Estimated by a model fitted to DFT

crystal	method	interface separation energy [J m⁻²]
P-62m Pd<sub>2</sub>Ge (11-21)/P6<sub>3</sub>/mmc Cd (0001)	surrogate r2SCAN+rVV10	1.79